# Output of a DFT surrogate for materials that may not exist (not simulated directly)

A (211) slab of NbTiB<sub>4</sub> in Pbam was studied in ML-RPBE, where its ΔE_CO* (RPBE) equals -1.4 eV.